Values estimated by a neural network for known or invented materials.

ML-r2SCAN+rVV10 gives an YPt2(111)/Hf2S(0001) junction a shortest film–substrate distance of 2.61 Å.